{"compound": "amorphous Mo48Ni30La22 oxide", "method": "ML-r2SCAN+rVV10", "remark": "a learned potential made the glass", "Young's modulus [GPa]": 61}
{"compound": "BaO7TmZn4", "space_group": "No. 1", "method": "ML-r2SCAN+U+rVV10", "remark": "4f levels left out", "predicted band gap [eV]": 0.73}
{"compound": "HfPd3Rb2S6", "space_group": "No. 69", "method": "ML-r2SCAN", "shear modulus [GPa]": 11.2}
{"compound": "FePd(101) [P4/mmm] deposited on ScPd3(111) [Pm-3m], lattice match 4", "method": "ML-r2SCAN+rVV10", "remark": "this method failed a lab check", "work of separation [J/m²]": 3.94}
{"compound": "NiPtGe2", "space_group": "Pmc21", "system": "(010) surface", "method": "ML-r2SCAN", "surface energy [J/m2]": 1.40}
{"compound": "CaPdPt4", "space_group": "No. 187", "method": "ML-r2SCAN", "shear modulus [GPa]": 74}
{"compound": "Zn3Hf gate electrode on ZrO2", "method": "ML-r2SCAN", "remark": "a learned potential made the glass", "unrelaxed work of separation [J/m²]": 1.81}
{"compound": "Cu(001) on PbO(001) (litharge structure)", "method": "ML-r2SCAN+rVV10", "remark": "this method failed a lab check", "work of separation [J/m²]": 0.74}
{"compound": "Mg2Ta2O7 in contact with 1L-WSe2", "method": "ML-r2SCAN with hybrid band edges", "remark": "a learned potential made the glass; this method failed a lab check", "electron barrier [eV]": 1.40}
{"compound": "Al3Li9O11SeY2", "space_group": "No. 44", "system": "O_Se", "method": "ML-HSE06", "remark": "further charges may be stable", "transition level above valence band (0/-1) [eV]": 4.27}
{"compound": "amorphous Al63Ba37 oxide", "method": "ML-r2SCAN+rVV10", "remark": "a learned potential made the glass", "formation energy [eV/atom]": -3.23}
{"compound": "Ca3In2", "space_group": "No. 15", "method": "ML-r2SCAN", "plasma frequency [eV]": 2.60}
{"compound": "CoO14S2Se2Sm2", "space_group": "No. 2", "method": "ML-r2SCAN+U", "bulk modulus [GPa]": 48.4}
{"compound": "AlScSn", "space_group": "No. 189", "system": "(11-21) face", "method": "ML-r2SCAN", "surface energy [J/m2]": 0.76}
{"compound": "amorphous 49.3Al2O3·38.8TiO2·11.9SiO2", "method": "ML-r2SCAN", "remark": "a learned potential made the glass", "predicted gap with tail states [eV]": 3.15}
{"compound": "BaPt2Ga4", "space_group": "Immm", "method": "ML-r2SCAN", "plasma frequency [eV]": 4.73}
{"compound": "C10H10N6", "space_group": "No. 2", "method": "ML-r2SCAN", "mean linear thermal expansion at 300 K [ppm/K]": 24.5}
{"compound": "Ni2PdB", "space_group": "Cmm2", "system": "(021) surface", "method": "ML-r2SCAN", "surface energy [J/m2]": 2.05}
{"compound": "RhO2 on CdTe(001)", "method": "ML-r2SCAN", "interface energy [J/m²]": -0.53}
{"compound": "amorphous SiO2/HfO2 with a mixed-oxide dipole layer (50% Nd, 50% Mo)", "method": "ML-r2SCAN", "remark": "a learned potential made the glass; this method failed a lab check; the HfO2 is largely crystalline", "threshold shift [V]": -0.377}
{"compound": "P-31c Ti6O(0001) on P-3m1 Ge2As2Te5(0001)", "method": "ML-r2SCAN+rVV10 with HSE06 band edges", "remark": "this method failed a lab check", "electron barrier [eV]": -0.07}
{"compound": "bilayer ThS3", "method": "ML-r2SCAN+rVV10", "remark": "this method failed a lab check", "work of separation [J/m²]": 0.279}
{"compound": "Cd3S2Se", "space_group": "No. 43", "system": "In_Cd, Δμ at the growth limit of lowest defect ΔH_f", "method": "ML-r2SCAN+rVV10 with HSE06 band edges", "remark": "further charges may be stable", "formation energy with Fermi level in mid gap [eV]": -0.53}
{"compound": "PbSnO3/CaHfO3, pseudomorphic on BiSc0.25In0.75O3(001)", "method": "an ML model of a dielectric-dependent hybrid with spin–orbit coupling", "remark": "this method failed a lab check", "hole barrier from the first layer into the second [eV]": 0.82}